{"formula": "Ta2Se on Ge(110)", "xc": "ML-r2SCAN with HSE06 band edges", "remark": "this method failed a lab check", "φBn [eV]": 0.5}
{"formula": "ZnTe(110) contacted by NbAu2", "xc": "ML-r2SCAN with HSE06 band edges", "remark": "this method failed a lab check", "φBn [eV]": 1.2}
{"formula": "c-BN(001) contacted by Co", "xc": "ML-r2SCAN with HSE06 band edges", "remark": "this method failed a lab check", "φBn [eV]": 3.5}
{"formula": "Ge(100) contacted by TaSn2", "xc": "ML-r2SCAN with HSE06 band edges", "remark": "this method failed a lab check", "φBn [eV]": 0.7}
{"formula": "AlN(000-1) contacted by YTe", "xc": "ML-r2SCAN with HSE06 band edges", "remark": "this method failed a lab check", "φBn [eV]": 2.1}
{"formula": "GaN(000-1) contacted by Ti2In5", "xc": "ML-r2SCAN with HSE06 band edges", "remark": "this method failed a lab check", "φBn [eV]": 0.9}
{"formula": "InAlAs2(110) contacted by IrO2", "xc": "ML-r2SCAN with HSE06 band edges", "remark": "this method failed a lab check", "φBn [eV]": 0.9}
{"formula": "AlGaN2(000-1) contacted by ZrGa2", "xc": "ML-r2SCAN with HSE06 band edges", "remark": "this method failed a lab check", "φBn [eV]": 1.7}
{"formula": "Ga2AsSb(001) contacted by ScCu2Ga", "xc": "ML-r2SCAN with HSE06 band edges", "remark": "this method failed a lab check", "φBn [eV]": -0.2}
{"formula": "SiGe(110) contacted by Pt3Sn", "xc": "ML-r2SCAN with HSE06 band edges", "remark": "this method failed a lab check", "φBn [eV]": 0.8}
{"formula": "GaAs(100) contacted by CoPt", "xc": "ML-r2SCAN with HSE06 band edges", "remark": "this method failed a lab check", "φBn [eV]": 0.7}
{"formula": "InAlAs2(110) contacted by ScB12", "xc": "ML-r2SCAN with HSE06 band edges", "remark": "this method failed a lab check", "φBn [eV]": 0.3}
{"formula": "6H-SiC(000-1) contacted by NbRh", "xc": "ML-r2SCAN with HSE06 band edges", "remark": "this method failed a lab check", "φBn [eV]": 1.0}
{"formula": "VPt3 on α-Ga2O3(0001)", "xc": "ML-r2SCAN with HSE06 band edges", "remark": "this method failed a lab check", "φBn [eV]": 1.0}
{"formula": "Sc5Si3 on Si(111), with segregated S", "xc": "ML-r2SCAN with HSE06 band edges", "remark": "this method failed a lab check", "φBn [eV]": 0.3}
{"formula": "Zr3Si2 on 6H-SiC(000-1)", "xc": "ML-r2SCAN with HSE06 band edges", "remark": "this method failed a lab check", "φBn [eV]": 1.0}
{"formula": "Ge(110) contacted by WRh3", "xc": "ML-r2SCAN with HSE06 band edges", "remark": "this method failed a lab check", "φBn [eV]": 0.6}
{"formula": "InGaP2(110) contacted by Ti3AlC2", "xc": "ML-r2SCAN with HSE06 band edges", "remark": "this method failed a lab check", "φBn [eV]": 0.6}
{"formula": "SiGe(110) contacted by ErAs", "xc": "ML-r2SCAN with HSE06 band edges", "remark": "this method failed a lab check; 4f levels left out", "φBn [eV]": 0.7}
{"formula": "InGaP2(110) contacted by YIn3", "xc": "ML-r2SCAN with HSE06 band edges", "remark": "this method failed a lab check", "φBn [eV]": 0.7}
{"formula": "GaSb(110) contacted by MgRh", "xc": "ML-r2SCAN with HSE06 band edges", "remark": "this method failed a lab check", "φBn [eV]": 0.4}
{"formula": "GaSb(100) contacted by TaAl3", "xc": "ML-r2SCAN with HSE06 band edges", "remark": "this method failed a lab check", "φBn [eV]": 0.3}
{"formula": "AlP(110) contacted by Ni5Ga3", "xc": "ML-r2SCAN with HSE06 band edges", "remark": "this method failed a lab check", "φBn [eV]": 0.7}
{"formula": "AlGaN2(0001) contacted by Re2P", "xc": "ML-r2SCAN with HSE06 band edges", "remark": "this method failed a lab check", "φBn [eV]": 1.5}
{"formula": "Zr on 3C-SiC(001)", "xc": "ML-r2SCAN with HSE06 band edges", "remark": "this method failed a lab check", "φBn [eV]": 0.3}
{"formula": "AlN(10-10) contacted by Sc3RuC4", "xc": "ML-r2SCAN with HSE06 band edges", "remark": "this method failed a lab check", "φBn [eV]": 2.6}
{"formula": "O-terminated diamond(100) contacted by Zr3Ir", "xc": "ML-r2SCAN with HSE06 band edges", "remark": "this method failed a lab check", "φBn [eV]": 3.3}
{"formula": "Zr2Rh on SiGe(001)", "xc": "ML-r2SCAN with HSE06 band edges", "remark": "this method failed a lab check", "φBn [eV]": 0.5}
{"formula": "3C-SiC(100) contacted by HfIr3", "xc": "ML-r2SCAN with HSE06 band edges", "remark": "this method failed a lab check", "φBn [eV]": 0.6}
{"formula": "AlN(000-1) contacted by V5Si3", "xc": "ML-r2SCAN with HSE06 band edges", "remark": "this method failed a lab check", "φBn [eV]": 2.6}
{"formula": "InGaP2(110) contacted by CrB", "xc": "ML-r2SCAN with HSE06 band edges", "remark": "this method failed a lab check", "φBn [eV]": 0.7}
{"formula": "AlGaN2(10-10) contacted by Gd3Si5", "xc": "ML-r2SCAN with HSE06 band edges", "remark": "this method failed a lab check; 4f levels left out", "φBn [eV]": 1.6}